Output of a DFT surrogate for real and hypothetical materials (not simulated directly).

ML-DD-RSH-CAM run on Sr7Zr(BO3)6 [R-3], N on O's site (remark: further charges may be stable) finished: (0/-1) charge transition level above the VBM = 3.80 eV
ML-r²SCAN+rVV10 run on CaSe(100)/SrN2O6(100) junction (remark: this method failed a lab check) finished: work of separation per unit area = 0.30 J m⁻²